rhombohedral NaGeTe2 (R-3m, rhombohedral), (10-17) slab by ML-r²SCAN+rVV10 -> vacuum work function 4.45 eV